Estimated by a model fitted to DFT

HfO2 (Pca21, #29), interstitial chromium atom complexed with substitutional magnesium on the hafnium site (Cr_i–Mg_Hf)
functional: ML-HSE06
binding energy (positive if they attract) (Fermi level at the conduction band's bottom): -0.43 eV